Estimated by a model fitted to DFT

the cubic PbTe(110)/cubic Mg2Sn(110) interface was studied in ML-r²SCAN+rVV10, where its work of separation equals 1 J/m².

Ag(001)/TaN(10−11) (ε-TaN structure) was studied in ML-r²SCAN+rVV10 (remark: this method has passed no lab check, and failed one on pairs that react), where its work of separation equals 2.02 J/m².

Within ML-r²SCAN+rVV10, the ε-Cu15Si4(100)/cubic YSb(100) interface is found to have a work of separation of 1.68 J/m².

Within ML-r²SCAN+rVV10, the rock-salt ThGe(100)/cubic Laves phase NdPt2(100) interface is found to have a work of separation of 2.62 J/m².

Within ML-r²SCAN+rVV10, the orthorhombic IrGe(011)/chalcopyrite MgGeP2(100) interface (remark: this method failed a lab check: work of separation) is found to have a work of separation of 1.89 J/m².

the tetragonal Sn(100)/tetragonal AgInS2(101) interface was studied in ML-r²SCAN+rVV10 (remark: this method failed a lab check: work of separation), where its work of separation equals 0.72 J/m².

Within ML-r²SCAN+rVV10, the cubic BaMoO3(100)/hexagonal AlN(10-10) interface (remark: this method failed a lab check: work of separation) is found to have a work of separation of 1.85 J/m².

Within ML-r²SCAN+rVV10, the antifluorite K2Te(111)/palmierite-type Ba3V2O8(0001) interface is found to have a work of separation of 0.73 J/m².

the Cu3Au-type VIr3(100)/orthorhombic perovskite YScO3(100) interface was studied in ML-r²SCAN+rVV10 (remark: this method failed a lab check: work of separation), where its work of separation equals 2.47 J/m².

the rhombohedral PdCoO2(0001)/hexagonal Tb(10-11) interface was studied in ML-r²SCAN+rVV10, where its work of separation equals 5.8 J/m².

Within ML-r²SCAN+rVV10, P63/mmc Ti(0001) on Fm-3m Ag(100) is found to have a work of separation of 3.14 J/m².

the tetragonal MnO2(100)/tetragonal InPS4(100) interface was studied in ML-r²SCAN+rVV10, where its work of separation equals 0.53 J/m².